At the ML-r2SCAN+rVV10 with HSE06 band edges level, rock-salt TbN(100) covered by orthorhombic TiSi(110) (remark: this method failed a lab check; 4f levels left out) shows an electron barrier height of -0.3 eV.